Rough figures, taken from calculations and perturbed at random.

Q: What is the approximate DFT-r2SCAN band offset shift (AlN − GaN) for As in place of N at the interface of AlN on GaN(0001) (0.71×10¹⁴ per cm²)? A: about 0.0 eV.
Entry for N substituting for Ge or Si at the Si<sub>0.5</sub>Ge<sub>0.5</sub>/Si(001) heterointerface (1.69×10¹⁴ per cm²) (remark: another sort of site lies lower; the alloy is an ordered stand-in): approximate DFT-r2SCAN change in the band offsets of Si<sub>0.5</sub>Ge<sub>0.5</sub> relative to Si = 0.0 eV.
The predicted impurity-induced band-offset change (Ge minus Si) for the O interstitial at the interface between Ge and the Si(110) substrate (1.59×10¹⁴ per cm²), using approximate DFT-HSE06, is 0.02 eV.
Turning to the Al<sub>0.25</sub>Ga<sub>0.75</sub>N/GaN(0001) heterojunction with an interfacial Te_N defect (2.85×10¹⁴ per cm²), the approximate DFT-HSE06 band offset shift (Al<sub>0.25</sub>Ga<sub>0.75</sub>N − GaN) amounts to 0.1 eV.
Note that the approximate DFT-r2SCAN band offset shift (Al<sub>0.25</sub>Ga<sub>0.75</sub>As − GaAs) for Fe in place of Al or Ga at the interface of Al0.25Ga0.75As on GaAs(001) (1.56×10¹⁴ per cm²) is 0.01 eV.
We consider the In<sub>0.25</sub>Ga<sub>0.75</sub>As/GaAs(001) heterojunction with an interfacial Sb_As defect (1.56×10¹⁴ per cm²), for which the approximate DFT-r2SCAN band offset shift (In<sub>0.25</sub>Ga<sub>0.75</sub>As − GaAs) is about -0.01 eV.
Approximate DFT-r2SCAN band offset shift (Al<sub>0.5</sub>Ga<sub>0.5</sub>As − GaAs) for the chlorine interstitial at the interface between Al<sub>0.5</sub>Ga<sub>0.5</sub>As and the GaAs(001) substrate (1.56×10¹⁴ per cm²): 0.1 eV.
Based on approximate DFT-r2SCAN, the band offset shift (In<sub>0.5</sub>Ga<sub>0.5</sub>P − GaAs) for the hydrogen interstitial at the interface between In<sub>0.5</sub>Ga<sub>0.5</sub>P and the GaAs(001) substrate (1.56×10¹⁴ per cm²) is estimated at about 0.01 eV.
System: the N-on-As or N-on-P substitutional defect at the interface of In<sub>0.5</sub>Ga<sub>0.5</sub>P on (001) GaAs (1.56×10¹⁴ per cm²); functional: approximate DFT-HSE06; band offset shift (In<sub>0.5</sub>Ga<sub>0.5</sub>P − GaAs): 0.0 eV.
Going by approximate DFT-HSE06, the band offset shift (Al<sub>0.25</sub>Ga<sub>0.75</sub>N − GaN) for the Sc-on-Al or Sc-on-Ga substitutional defect at the interface of Al<sub>0.25</sub>Ga<sub>0.75</sub>N on (0001) GaN (2.85×10¹⁴ per cm²) should be -0.02 eV.
The table lists the approximate DFT-r2SCAN band offset shift (Al<sub>0.25</sub>Ga<sub>0.75</sub>As − GaAs) for the Al<sub>0.25</sub>Ga<sub>0.75</sub>As/GaAs(001) heterojunction with an interfacial Bi_As defect (0.78×10¹⁴ per cm²) as 0.0 eV.
Modelling O as an interstitial at the interface of Si0.5Ge0.5 on Ge(001) (0.78×10¹⁴ per cm²) (remark: the alloy is an ordered stand-in) with approximate DFT-r2SCAN, one finds that the change in the band offsets of Si<sub>0.5</sub>Ge<sub>0.5</sub> relative to Ge is about 0.0 eV.
If you need the change in the band offsets of GaAs relative to Ge for Pb in place of Ge at the interface of GaAs on Ge(001) (1.55×10¹⁴ per cm²), approximate DFT-r2SCAN gives about 0.0 eV.
